Estimates, from a fitted model

Columns: ML-estimated total thermal conductivity [W/(m K)]; ML-estimated volume per atom V₀ [Å^3]; ML-estimated enthalpy of formation from the elements [eV/atom]; ML-estimated linear thermal expansion coefficient [10⁻⁶/K]; ML-estimated bulk modulus [GPa]
Ca₁.₀₀₄Mg₀.₉₈₂Fe₀.₀₁₁Mn₀.₀₀₁₅Zn₀.₀₀₁₅Si₂O₆ 5.6 11.0 -3.31 9 110
Cs2KAsO4 0.90 21 -1.98 28 32
BaGa2Te6Ge 0.64 33 -0.67 14 26
Ge0.93Sn0.07 9.6 23 -0.01 6.4 71
SrGeN₂ 6.8 14.7 -0.79 8 120
Sb₂Ge₀.₁Si₀.₉O₅ 2.13 14.6 -2.03 11 46
B₄.₂₂₂Zr₀.₂Hf₀.₈ 47.0 8.8 -0.59 5.8 240
RbNa₃Se₂ 1.99 28 -1.27 32 23
Lu₂Ge₂S₇ 1.88 23 -1.26 7.7 52
HgSi₃ 14.1 19.9 0.11 9 72
SrFPbBiS₂.₂₅Se₀.₇₅ 0.76 24 -1.43 18 47
Rb3GeP7 1.30 28 -0.43 25 20
NaTl₂I₃ 0.283 38 -0.87 35 16
AlGa2Sb2 5.7 26 -0.19 9 54
Li0.91Ag0.09InSe2 2.53 25 -0.92 11 35
CeBr 6.2 30 -1.64 19 41